Estimated by a model fitted to DFT

Within surrogate HSE06, the F_N-Te_N complex in orthorhombic Si2N2O is found to have a defect-pair binding energy for F_N(0) + Te_N(+1) → F_N–Te_N(+1) of 0.98 eV.

Mo on Al's site next to interstitial Be in α-Al2O3 (space group R-3c) was studied in ML-estimated HSE06 (remark: shallow levels aren't counted), where its +4/+3 level relative to the VBM equals 1.88 eV.

The C-on-Si substitution paired with interstitial C at nearest-neighbour distance in quartz (SiO2) (space group P3221) was studied in ML-HSE06 (remark: shallow levels aren't counted), where its energy of the +1/0 transition above the valence band top equals 3.65 eV.

Cd on B's site next to Cd on B's site in zinc-blende BAs was studied in ML-predicted HSE06 (remark: shallow levels aren't counted), where its E_C − ε(-1/-2) equals 0.73 eV.

A nearest-neighbor pair of lutetium on the indium site and calcium replacing an indium atom in bixbyite In2O3 (space group Ia-3) was studied in ML-predicted HSE06, where its binding energy (positive if they attract) (between neutral defects) equals 0.11 eV.

In substituting for Zr immediately neighbouring Ta occupying one Zr site in baddeleyite (ZrO2) was studied in ML-predicted HSE06, where its binding energy (positive if they attract) (In_Zr(-1) + Ta_Zr(0) → In_Zr–Ta_Zr(-1)) equals 0.06 eV.

Au in place of one Ge atom paired with a V_Ge vacancy in SiGe, ordered as zinc blende (the real alloy is random) was studied in ML-HSE06, where its energy released by the reaction Au_Ge(-1) + v_Ge(-1) → Au_Ge–v_Ge(-2) equals 1.08 eV.

Within ML-predicted HSE06, Be on Y's site next to Ge on Y's site in bixbyite Y2O3 is found to have an equilibrium binding energy at the conduction band's bottom of -0.31 eV.

The nearest-neighbour pair of Y occupying one Hf site and Fe at a site normally held by Hf in monoclinic HfO2 was studied in ML-HSE06, where its binding energy (positive if they attract) (Fe_Hf(-2) + Y_Hf(-1) → Fe_Hf–Y_Hf(-3)) equals -0.34 eV.

An extra, interstitial Mn atom beside Ga at a Hf site in HfSiO4 (space group I41/amd) was studied in ML-predicted HSE06, where its binding energy of the neutral pair equals 5.07 eV.

Within estimated HSE06, the nearest-neighbour pair of F at a site normally held by C and S on the C sublattice in 4H-SiC (remark: shallow levels aren't counted) is found to have a ε(+1/0) referenced to the valence band edge of 2.76 eV.

The nearest-neighbour pair of Mo at a site normally held by Ga and the Te-on-O substitution in β-Ga2O3 was studied in ML-HSE06, where its fixed-charge binding energy for Mo_Ga(+1) + Te_O(0) → Mo_Ga–Te_O(+1) equals 0.26 eV.

Vacancy-mediated S diffusion in Pt (space group Fm-3m) (fcc, on Pt's site, paired with a vacancy of Pt) was studied in ML-estimated r2SCAN, where its migration enthalpy equals 0.71 eV.

A Ni interstitial beside a Fe atom at an interstitial site in wurtzite GaN (space group P63mc) was studied in ML-HSE06, where its binding energy (positive if they attract) (Fe_i(+2) + Ni_i(+2) → Fe_i–Ni_i(+4)) equals -1.49 eV.

Iodine migration by the interstitial mechanism in Si (space group Fd-3m) (diamond-cubic, charge -1) was studied in ML-predicted HSE06, where its long-range migration barrier equals 1.36 eV.

Interstitially diffusing Zn [0] in SrTiO3 (space group I4/mcm) (tetragonal) was studied in ML-estimated r2SCAN, where its hopping barrier for long-range diffusion equals 1.08 eV.

Se on S's site next to a vacancy of S in 2H-WS2 (space group P63/mmc) was studied in estimated HSE06, where its complex binding energy with E_F at the conduction band's bottom equals 0.06 eV.

Within estimated r2SCAN, Al atom at an interstitial site in the -1 charge state in BN (zinc-blende) is found to have a hopping barrier for long-range diffusion of 2.55 eV.

Be on the Sn sublattice directly beside an extra H atom between lattice sites in romarchite (SnO) was studied in surrogate HSE06, where its pair binding energy at total charge -1 equals 1.21 eV.

Within ML-estimated HSE06, a complex of hafnium at a gallium site and zinc replacing a gallium atom in zinc-blende GaAs (space group F-43m) is found to have a binding energy, neutral complex from neutral partners of 1.67 eV.

A complex of O at an interstitial site and one W atom in place of a host Ti atom at nearest-neighbour separation in anatase (TiO2) was studied in surrogate HSE06 (remark: shallow levels aren't counted), where its (+2/0) level measured from the valence band maximum equals 2.54 eV.

Within surrogate HSE06, the Cl_C-Sn_C pair in diamond is found to have a pair binding energy at total charge -1 of 2.49 eV.

The first-neighbour pair formed by the Zn-on-Zr substitution and the Re_Hf substitutional defect in HfZrO4 (space group Pc) (an ordered alloy) was studied in ML-HSE06, where its binding energy when E_F lies at the host's own trapped hole's level equals 0.2 eV.

One Si atom in place of a host Zn atom next to Zr on the Zn sublattice in wurtzite ZnO was studied in surrogate HSE06, where its binding energy, neutral complex from neutral partners equals -0.87 eV.

The nearest-neighbour pair of the Mn interstitial and substitutional Se on the P site in zinc-blende InP (space group F-43m) was studied in ML-estimated HSE06, where its complex binding energy, Se_P(+1) + Mn_i(+1) → Se_P–Mn_i(+2) equals -0.3 eV.

Calcium in place of one germanium atom paired with hafnium on the germanium site in α-quartz GeO2 was studied in ML-HSE06 (remark: shallow levels aren't counted), where its E(-1/-2) − E_VBM equals 2.94 eV.

A nearest-neighbor pair of Nb in place of one La atom and Li replacing a La atom in hexagonal La2O3 (space group P-3m1) was studied in ML-HSE06 (remark: shallow levels aren't counted), where its E_C − ε(-2/-3) equals 0.15 eV.

A single Si vacancy adjacent to Sn occupying one Si site in β-Si3N4 was studied in ML-predicted HSE06 (remark: shallow levels aren't counted), where its (-1/-2) level measured from the valence band maximum equals 1.76 eV.

The nearest-neighbour pair of a single O interstitial and the Cu interstitial in zinc-blende GaSb (space group F-43m) was studied in ML-HSE06, where its complex binding energy, Cu_i(+1) + O_i(0) → Cu_i–O_i(+1) equals 0.18 eV.

Within ML-estimated HSE06, the Cl_F-V_F pair with charge +3 in CaF2 (fluorite-type) is found to have a diffusion barrier of 2.02 eV.

Re_int, q = +3 in InGaZnO4 (space group P2/m) (ordered crystalline) was studied in ML-HSE06, where its diffusion barrier equals 1.54 eV.

Within estimated HSE06, substitutional Ta on the Sn site next to an extra K atom between lattice sites in tetragonal rutile SnO2 is found to have an energy released by the reaction Ta_Sn(+1) + K_i(+1) → Ta_Sn–K_i(+2) of -0.26 eV.